Estimated by a model fitted to DFT

Fddd Ag2SO4(011) on Fd-3m Gd2Ti2O7(110); ML-estimated r2SCAN+rVV10; work of separation: 0.97 J m-2